Output of a DFT surrogate for possibly hypothetical materials (not simulated directly).

At the ML-r²SCAN+rVV10 with HSE06 band edges level, monolayer α-In2Se3 (tetrahedral In down) on PdBi2 (remark: this method failed a lab check) shows an n-type Schottky barrier height of 0.13 eV.

According to ML-hybrid DFT (HSE06), Li on Mg's site in Cu2MgSnTe4 [I-42m] (remark: further charges may be stable) has an ε(0/-1) − E$_v$ of 0.04 eV.